Neural-network predictions for possibly hypothetical materials

When C12H18MnN10O10P2 (P-1) is calculated with ML-r²SCAN+rVV10, the average electron effective mass is 8.0 m₀.

When monoclinic Bi2ZnTiMoO9 (Cm) is calculated with ML-r²SCAN+rVV10, the average electron effective mass is 1.46 m₀.

We ran ML-r2SCAN meta-GGA on monoclinic C8H8Br2O6 (P21/c) and found that its average electron effective mass is 4.4 m₀.

We ran ML-r²SCAN+rVV10 on CaMnO2 (P-3m1) and found that its average electron effective mass is 0.46 m₀.

We ran ML-r2SCAN meta-GGA on LaBiO2Se (P3m1) and found that its average electron effective mass is 0.58 m₀.

When cubic NaNbBr6 (F-43m) is calculated with ML-r²SCAN+rVV10, the average electron effective mass is 1.73 m₀.

We ran ML-r2SCAN meta-GGA on monoclinic Na2Si2O5 (C2/c) and found that its average electron effective mass is 0.49 m₀.

When CsK2Tl3Br6 (C2/m) is calculated with ML-r²SCAN+rVV10, the average electron effective mass is 0.54 m₀.